C26H26F2O2Ti (No. 5) was studied in ML-r²SCAN+rVV10, where its valence-band hole effective mass equals 13.1 mₑ.
hexagonal C (0001) with an Ac2O3 (01-11) overlayer was studied in ML-r²SCAN+rVV10 (remark: this method failed a lab check), where its ideal work of separation equals 0.38 J m-2.
Within ML-r²SCAN, Ca2Rh6SiB (R-3m) is found to have a G of 58 GPa.
Sc4Pd3V3 (No. 38) was studied in ML-r²SCAN, where its G equals 37.7 GPa.